Machine-learning estimates for possibly hypothetical materials (not first-principles results):

compound  symmetry  case  method  remark  result
Cs3Ca2Cl7  I4/mmm  -  ML-r2SCAN+rVV10  -  total (electronic + ionic) dielectric constant 7
Bi2OSe2  C2/m  substitutional lanthanum impurity at the oxygen site (La_O), in the growth that favours it most  ML-r2SCAN with HSE06 band edges  further charges may be stable  defect formation energy with E_F halfway between the VBM and CBM 3.3 eV
Ge5Cu4Si4  I4/m  Cu–Si exchange defect, charge: 0  ML-r2SCAN  -  energy required to interchange two atoms on nearby lattice sites 1.0 eV
Si1−xGex (x = 0.71875)–Si0.8125Ge0.0625Sn0.125 heterointerface (substrate: Si0.5Ge0.5(001))  -  -  ML-HSE06 with spin–orbit coupling  this method failed a lab check  conduction band offset (Si0.8125Ge0.0625Sn0.125 relative to Si0.28125Ge0.71875) -0.3 eV
Sc2GeS5  C2/c  -  ML-r2SCAN+rVV10  -  electron band mass 1.2 m₀
Sb10Te6Se4S5  C2/m  -  ML-r2SCAN+rVV10  -  hole mass 0.28 m₀
HfV2Nb4Mo  R-3m  (11-23) surface  ML-r2SCAN  -  γ_surf 2.4 J m⁻²
AlAs0.6875Sb0.3125/In0.5Al0.3125Ga0.1875P on In0.25Ga0.75As(001)  -  -  ML-HSE06 with spin–orbit coupling  this method failed a lab check  valence band offset (AlAs0.6875Sb0.3125 relative to In0.5Al0.3125Ga0.1875P) 0.5 eV
Yb4GeO8  Pnma  -  ML-r2SCAN  without LO-TO splitting  highest optical phonon frequency at Γ 760 1/cm
film of Nb3Ga on β-Ga2O3(100)  -  -  ML-r2SCAN with HSE06 band edges  this method failed a lab check  E_c − E_F at the interface 0.3 eV
KGdC2O6  C2/c  at 300 K  ML-r2SCAN  -  monoisotopic lattice thermal conductivity 1.3 W m-1 K-1
Pd-Zn compound PdZn11  P6_3/mmc  -  ML-r2SCAN  -  mean linear CTE at 300 K 20 10⁻⁶/K